crystal; symmetry; case; theory; VBM depth below vacuum [eV]
GeSnS3; Pnma; (101) surface, from the bulk band edges; ML-HSE06; 5.42